Estimates, from a fitted model

compound | ML-estimated energy gap [eV]
Cu1.96Zn0.99Ge0.28Si0.74Se3.6S0.4 = 1.89
CdBiFS2 = 1.44
Ta2PdO6 = 2.14
RbNbS₃ = 1.15
KAg0.75GeAu0.25S3 = 2.35
Si₀.₈₃Ge₀.₁₇ = 1.01
NaBi5O8 = 2.87
BaS₀.₃Se₀.₇ = 3.40
Cd₂SbN₃ = 1.10
Na₂HIO = 4.68
AlS0.396Se0.594 = 2.37
Cd₆Mn₂Sb₁₀Te₂₃ = 0.46
Sc₁.₂Pr₀.₈Se₃ = 1.20
BaIn₂SiAg₂Se₇ = 2.00
Na0.0055K0.1045H0.15MnO2.05 = 1.31
Pd₀.₀₁Cu₀.₉₉BiSeBr₂ = 1.06
CuGa₀.₄In₀.₆O₂ = 2.15
CrFe(BiSe3)2 = 0.47
Ba₂WO₁.₅S₃.₅ = 2.43
Mg₂Ge₀.₄₂Si₀.₅₈ = 0.75
Ba2InSb0.95As0.05Se5 = 1.92
K₀.₂Rb₃.₈Ge₃B₆O₁₇ = 5.39
Bi₀.₂₅Sb₀.₇₅S = 0.89
Bi₀.₆₁Sb₁.₃₉Te₂S = 0.33